# A fitted model's guesses for materials that may not exist (not first-principles results)

ZrMn3Rh4 (Im-3m)
functional: ML-DFT-r2SCAN
plasma frequency: 4.26 eV

WSe2 monolayer in contact with IrO2(110)
functional: ML-r²SCAN+rVV10
unrelaxed work of separation: 0.52 J/m²